## lead(111) on a calcium molybdate (001) (scheelite type) substrate
ML-r²SCAN+rVV10 results
remark: this method failed a lab check
ideal work of separation: 0.32 J m⁻²

## tin(100) on a germanium dioxide (110) (rutile structure) substrate
ML-r²SCAN+rVV10 results
remark: this method failed a lab check
ideal work of separation: 0.95 J m⁻²

## gold(001) on a lanthanum hexaboride (111) (calcium hexaboride type) substrate
ML-r²SCAN+rVV10 results
remark: this method failed a lab check
ideal work of separation: 1.80 J m⁻²

## ruthenium(0001) on a La-terminated lanthanum oxyorthosilicate (010) (X1 oxyorthosilicate type) substrate
ML-r²SCAN+rVV10 results
remark: this method failed a lab check
ideal work of separation: 1.18 J m⁻²

## AgMg(110) on a scandium disilicate (110) (thortveitite type) substrate
ML-r²SCAN+rVV10 results
remark: this method failed a lab check
ideal work of separation: 0.76 J m⁻²

## calcium(001) on a barium oxide (001) (rock salt type) substrate
ML-r²SCAN+rVV10 results
remark: this method failed a lab check
ideal work of separation: 0.68 J m⁻²

## rhodium(111) on a B-terminated hafnium diboride (0001) (aluminium diboride type) substrate
ML-r²SCAN+rVV10 results
remark: this method failed a lab check
ideal work of separation: 5.24 J m⁻²

## chromium(110) on a molybdenum disilicide (110) (molybdenum disilicide type) substrate
ML-r²SCAN+rVV10 results
remark: this method failed a lab check
ideal work of separation: 4.38 J m⁻²

## nickel monoaluminide (110) on a magnesium oxide (110) (rock salt type) substrate
ML-r²SCAN+rVV10 results
remark: this method failed a lab check
ideal work of separation: 1.98 J m⁻²

## iridium(111) on a calcium oxide (001) (rock salt type) substrate
ML-r²SCAN+rVV10 results
remark: this method failed a lab check
ideal work of separation: 1.04 J m⁻²

## cadmium(0001) on a ceria(111) (fluorite type) substrate
ML-r²SCAN+rVV10 results
remark: this method failed a lab check
ideal work of separation: 0.78 J m⁻²

## tungsten(110) on a zirconia(210) (polar orthorhombic hafnia structure) substrate
ML-r²SCAN+rVV10 results
remark: this method failed a lab check
ideal work of separation: 1.71 J m⁻²